Estimates for ideal, clean interfaces

cubic MgPd(110) on orthorhombic ZrPtGe(001) by ML-r2SCAN+rVV10 → work of separation 2.79 J/m²
cubic Co2MnGa(110) on tetragonal Nb4O5(100) by ML-r2SCAN+rVV10 → work of separation 3.43 J/m²
hexagonal ZrTe(10-10) on hexagonal NbN(10-11) by ML-r2SCAN+rVV10 → work of separation 1.92 J/m²
cubic FeRh(100) on cubic Pt(111) by ML-r2SCAN+rVV10 → work of separation 5.65 J/m²
cubic Rh2P(110) on hexagonal ZrB2(10-11) by ML-r2SCAN+rVV10 → work of separation 3.4 J/m²
hexagonal CdS(11-20) on monoclinic La2SiO5(100) by ML-r2SCAN+rVV10 → work of separation 0.84 J/m²
cubic NiSi2(110) on rhombohedral SrCN2(01-12) by ML-r2SCAN+rVV10 (remark: this method failed a lab check: work of separation) → work of separation 0.82 J/m²
cubic TiC(100) on cubic AgSbF6(100) by ML-r2SCAN+rVV10 (remark: this method failed a lab check: work of separation) → work of separation 1.58 J/m²
interface between Zr(0001) and anti-anatase-type Mo2N(100) by ML-r2SCAN+rVV10 (remark: this method has passed no lab check, and failed one on pairs that react) → work of separation 4.49 J/m²
cubic V(110) on cubic MgCu2(100) by ML-r2SCAN+rVV10 → work of separation 3.59 J/m²
rhombohedral CaSnO3(01-12) on orthorhombic Sr2Ta2O7(010) by ML-r2SCAN+rVV10 → work of separation 1.1 J/m²
cubic Sc2O3(110) on cubic NdPdBi(110) by ML-r2SCAN+rVV10 → work of separation 1.36 J/m²